Machine-learning estimates, not calculations

Task: estimate the ML-estimated HSE06 result for Mo on Hf's site next to P on Hf's site in polar orthorhombic HfO2 in Pca21.
Answer: binding energy when E_F lies at the host's own trapped hole's level 0.42 eV

Q: What does estimated HSE06 give for Be in place of one Ti atom paired with a Zr_Ti substitution in anatase TiO2?
A: The binding energy (positive if they attract) (between neutral defects) is 0.18 eV.

Task: estimate the estimated HSE06 result for zinc in place of one scandium atom next to a carbon interstitial in cubic Sc2O3 in Ia-3.
Answer: reaction energy gain for Zn_Sc(-1) + C_i(+4) → Zn_Sc–C_i(+3) 2.43 eV

Q: What does surrogate HSE06 give for one Cl atom in place of a host O atom next to Sc occupying one Y site in C-type Y2O3?
A: The binding energy (positive if they attract) (Cl_O(-1) + Sc_Y(0) → Cl_O–Sc_Y(-1)) is 0.68 eV.

Q: What does estimated HSE06 give for a complex of Bi on the Si site and a C atom occupying a Si site in 3C-SiC in F-43m?
A: The Fermi-level-dependent binding energy at the valence band's top is 0.2 eV.

Task: estimate the ML-predicted HSE06 result for a complex of a Ga atom occupying a Si site and an extra, interstitial C atom in zinc-blende SiGe in F-43m (an ordered alloy).
Answer: binding energy (positive if they attract) (Ga_Si(-1) + C_i(+1) + h⁺ → Ga_Si–C_i(+1)) 0.63 eV

Q: What does ML-HSE06 give for a Be interstitial beside F in place of one N atom in wurtzite GaN?
A: The fixed-charge binding energy for F_N(+2) + Be_i(+2) → F_N–Be_i(+4) is -1.8 eV.

Task: estimate the estimated HSE06 result for Na in place of one Sr atom next to a W atom occupying a Sr site in tetragonal SrTiO3 in I4/mcm.
Answer: binding energy (positive if they attract) (between neutral defects) 3 eV